{"formula": "Ni (111) on ZrC (110)", "xc": "ML-r²SCAN+rVV10", "remark": "this method failed a lab check", "work of separation [J/m²]": 4.32}
{"formula": "KMn2O4", "sg": "P-1", "xc": "ML-r²SCAN+U", "mean electron mass [electron masses]": 2.56}
{"formula": "La7Sc9Ru7O43", "sg": "Pca21", "xc": "ML-r²SCAN", "shear modulus [GPa]": 68}
{"formula": "MgAs2O6", "sg": "C2/c", "case": "interstitial O, in the growth that favours it most", "xc": "ML-r²SCAN with HSE06 band edges", "remark": "further charges may be stable", "formation energy with Fermi level in mid gap [eV]": 3.21}
{"formula": "Ba3Na9InSn4", "sg": "P4/mmm", "xc": "ML-r²SCAN", "predicted band gap [eV]": 0.00}
{"formula": "hexagonal Nb4AlC3 (0001)/hexagonal Ta5N6 (0001) interface", "xc": "ML-r²SCAN+rVV10", "remark": "this method failed a lab check", "work of separation [J/m²]": 3.49}
{"formula": "Sn (100) on corundum-type In2O3 (0001)", "xc": "ML-r²SCAN+rVV10 with HSE06 band edges", "electron barrier [eV]": -0.49}
{"formula": "SrSiO3", "sg": "C2/c", "case": "neutral vacant O site, O-rich", "xc": "ML-r²SCAN", "defect formation energy [eV]": 5.77}
{"formula": "K3Sb", "sg": "Fd-3m", "xc": "ML-HSE", "electronic permittivity": 5.52}
{"formula": "GaCl3(31-2) slab", "sg": "C2/m", "xc": "ML-r²SCAN+rVV10", "surface energy [J/m²]": 0.15}
{"formula": "BaFe5Zn2", "sg": "Immm", "xc": "ML-r²SCAN", "predicted band gap [eV]": 0.00}
{"formula": "ErVIn", "sg": "P4/nmm", "case": "(100) surface", "xc": "ML-r²SCAN", "work function [eV]": 3.64}